Machine-learning estimates, not calculations

1. P-6m2 WC(10-11) with a R-3m As(0001) overlayer: ML-predicted r2SCAN+rVV10 work of separation 2.18 J/m²
2. Cmc21 WP2(010) on Pnma Ca2Sn(001): ML-predicted r2SCAN+rVV10 (remark: this method failed a lab check: work of separation) work of separation 1.56 J/m²
3. I4/mmm NbGa$_3$(001) with a P6$_3$/mmc Co(10-11) overlayer: ML-predicted r2SCAN+rVV10 work of separation 3.71 J/m²
4. Co(0001)/Ta-terminated 211 MAX-type Ta$_2$AlC(0001) interface: ML-predicted r2SCAN+rVV10 (remark: this method has passed no lab check, and failed one on pairs that react) work of separation 5.2 J/m²
5. Fm-3m Ni(111) with an I4/mcm TiSb$_2$(112) overlayer: ML-predicted r2SCAN+rVV10 work of separation 2.86 J/m²
6. Fm-3m Fe3Al(100) on P63mc InN(10-10): ML-predicted r2SCAN+rVV10 (remark: this method failed a lab check: work of separation) work of separation 2.55 J/m²
7. Ag(001)/rock salt-type SrO(110) interface: ML-predicted r2SCAN+rVV10 (remark: this method failed a lab check: a work of adhesion's change between two substrates) work of separation 0.99 J/m²
8. I4/mcm V5Si3(101) on P2/c ScNbO4(010): ML-predicted r2SCAN+rVV10 (remark: this method failed a lab check: work of separation) work of separation 1.67 J/m²
9. I4$_1$/amd WB(001) with a Fm-3m TaC(100) overlayer: ML-predicted r2SCAN+rVV10 work of separation 3.82 J/m²
10. Pm-3m SrTiO3(110) on P6/mmm Li3N(10-10): ML-predicted r2SCAN+rVV10 work of separation 0.91 J/m²
11. P4/mmm CoPt(001) with a Fm-3m VN(100) overlayer: ML-predicted r2SCAN+rVV10 work of separation 3.62 J/m²
12. Pm-3m LaSn3(111) on P6/mmm LaGa2(0001): ML-predicted r2SCAN+rVV10 work of separation 2.01 J/m²